# Approximate values from a learned model for possibly hypothetical materials

formula  functional  remark  result
amorphous Si82Ta12Y6 oxide  ML-HSE06  a learned potential made the glass  predicted gap with tail states 5.50 eV
amorphous Se-S-Sb-Te (21 at.% S, 18 at.% Sb and 14 at.% Te, balance Se)  ML-HSE06  a learned potential made the glass  predicted gap without tail states 1.52 eV
amorphous Se-Te-Si-Ge-As (25 at.% Te, 22 at.% Si, 18 at.% Ge and 5 at.% As, balance Se)  ML-r²SCAN+D3  a learned potential made the glass  predicted gap without tail states 1.46 eV
amorphous S-As-Se (41 at.% As and 16 at.% Se, balance S)  ML-r²SCAN+D3  a learned potential made the glass  predicted gap without tail states 1.93 eV
amorphous Se-Sb (22 at.% Sb, balance Se)  ML-r²SCAN+D3  a learned potential made the glass  predicted gap without tail states 1.01 eV
amorphous strontium silicon aluminum oxide (Sr0.64Si0.27Al0.09O1.315)  ML-HSE06  a learned potential made the glass  predicted gap with tail states 4.77 eV
amorphous SiScON (25.1 at.% Si, 12.9 at.% Sc, 47.1 at.% O and 14.9 at.% N)  ML-r2SCAN  a learned potential made the glass  predicted gap with tail states 3.30 eV
amorphous silicon aluminum yttrium oxide (Si0.58Al0.3Y0.12O1.79)  ML-r2SCAN  a learned potential made the glass  predicted gap with tail states 4.65 eV
amorphous Se-Ge-As (32 at.% Ge and 7 at.% As, balance Se)  ML-r²SCAN+D3  a learned potential made the glass  predicted gap without tail states 1.61 eV
amorphous AlSiON (19.7 at.% Al, 18.9 at.% Si, 49.8 at.% O and 11.7 at.% N)  ML-HSE06  a learned potential made the glass  predicted gap with tail states 4.62 eV
amorphous SiMgON (27.4 at.% Si, 10.1 at.% Mg, 57.5 at.% O and 5 at.% N)  ML-r2SCAN  a learned potential made the glass  predicted gap with tail states 3.88 eV
amorphous Ge19Sb21Se60  ML-HSE06  a learned potential made the glass  predicted gap without tail states 2.06 eV
amorphous Sc44Si38Al18 oxide  ML-HSE06  a learned potential made the glass  predicted gap with tail states 5.51 eV
amorphous Ga-Si-Se-As (27 at.% Si, 23 at.% Se and 17 at.% As, balance Ga)  ML-HSE06  a learned potential made the glass  predicted gap without tail states 2.08 eV
amorphous Se-Te-Ga-Ge (25 at.% Te, 15 at.% Ga and 12 at.% Ge, balance Se)  ML-r²SCAN+D3  a learned potential made the glass  predicted gap without tail states 1.29 eV
amorphous SiScON (34.9 at.% Si, 3 at.% Sc, 37.2 at.% O and 24.8 at.% N)  ML-HSE06  a learned potential made the glass  predicted gap with tail states 4.22 eV
amorphous Si68Ta32 oxynitride with 23% N  ML-HSE06  a learned potential made the glass  predicted gap with tail states 3.49 eV
amorphous SiMgTiON (27.4 at.% Si, 9.8 at.% Mg, 2 at.% Ti, 45.7 at.% O and 15.2 at.% N)  ML-r2SCAN  a learned potential made the glass  predicted gap with tail states 2.50 eV
amorphous silicon lanthanum oxide (Si0.55La0.45O1.775)  ML-HSE06  a learned potential made the glass  predicted gap with tail states 5.77 eV
amorphous silicon aluminum titanium oxide (Si0.64Al0.29Ti0.07O1.855)  ML-r2SCAN  a learned potential made the glass  predicted gap with tail states 3.30 eV
amorphous Se-Ge-Ga-As-Te (25 at.% Ge, 20 at.% Ga, 16 at.% As and 7 at.% Te, balance Se)  ML-r²SCAN+D3  a learned potential made the glass  predicted gap without tail states 1.47 eV
amorphous Te-Sb (26 at.% Sb, balance Te)  ML-r²SCAN+D3  a learned potential made the glass  predicted gap without tail states 0.85 eV
amorphous Si82Ti18 oxynitride with 29% N  ML-r2SCAN  a learned potential made the glass  predicted gap with tail states 2.01 eV
amorphous YSiAlON (16.3 at.% Y, 13.4 at.% Si, 12.1 at.% Al, 35.5 at.% O and 22.7 at.% N)  ML-r2SCAN  a learned potential made the glass  predicted gap with tail states 3.27 eV